{"formula": "Ba3Cu2Si9", "sg": "Immm", "xc": "ML-r²SCAN", "predicted band gap [eV]": 0.0}